Estimated by a model fitted to DFT

Task: estimate the ML-r2SCAN+rVV10 result for Pmmn Cu3Al(001) on Pnma Ru4Si3(001).
Answer: W_sep 4.1 J/m^2

Q: What does ML-r2SCAN+rVV10 give for a film of Pm-3m NbIr3(100) on P4_2/mnm RuO2(101)?
A: The W_sep is 4.2 J/m^2.

Task: estimate the ML-r2SCAN+rVV10 result for a film of Fm-3m Ni(100) on P4/nmm LaOBr(001) (remark: this method failed a lab check: work of separation).
Answer: W_sep 0.7 J/m^2

Task: estimate the ML-r2SCAN+rVV10 result for a film of P6_3/mmc Cd(10-10) on Pm-3m NiAl(110).
Answer: W_sep 1.9 J/m^2

Task: estimate the ML-r2SCAN+rVV10 result for a film of I4/mmm Gd2BiO2(101) on P6/mmm ThNi2(10-10).
Answer: W_sep 2.2 J/m^2

Q: What does ML-r2SCAN+rVV10 give for a film of P4/mmm MnIr(110) on C2/m AlNbO4(20-1) (remark: this method failed a lab check: work of separation)?
A: The W_sep is 1.1 J/m^2.

Task: estimate the ML-r2SCAN+rVV10 result for a film of I4_1/amd GdVO4(100) on F-43m CdTe(110).
Answer: W_sep 0.6 J/m^2

Q: What does ML-r2SCAN+rVV10 give for a film of I-4 Ni3P(110) on Fm-3m TbAs(100)?
A: The W_sep is 1.9 J/m^2.

Task: estimate the ML-r2SCAN+rVV10 result for a film of P2_1/m Ir4Si5(001) on Pnma Ru2Si(100).
Answer: W_sep 4.9 J/m^2

Q: What does ML-r2SCAN+rVV10 give for a film of Pm-3m HfRu(100) on I4/mmm SnF4(001) (remark: this method failed a lab check: work of separation)?
A: The W_sep is 2.6 J/m^2.

Q: What does ML-r2SCAN+rVV10 give for a film of C2/c Cu6Sn5(100) on Pm-3m YZn(110)?
A: The W_sep is 2.4 J/m^2.

Q: What does ML-r2SCAN+rVV10 give for a film of I4/mcm CuAl2(101) on P-31c Ti6O(10-10)?
A: The W_sep is 3.9 J/m^2.

Q: What does ML-r2SCAN+rVV10 give for a film of P4/mmm FePt(100) on Pmmn TaNi3(010)?
A: The W_sep is 4.6 J/m^2.

Task: estimate the ML-r2SCAN+rVV10 result for the interface between Ir(111) and MgGa2O4(001) (spinel structure) (remark: this method failed a lab check: a work of adhesion's change between two substrates).
Answer: W_sep 1.1 J/m^2

Q: What does ML-r2SCAN+rVV10 give for Fm-3m Al(100) on Cmcm ZrSi(010)?
A: The W_sep is 2.4 J/m^2.

Task: estimate the ML-r2SCAN+rVV10 result for a film of I4/mcm Mo5Si3(100) on C2/m TaSb2(10-1).
Answer: W_sep 2 J/m^2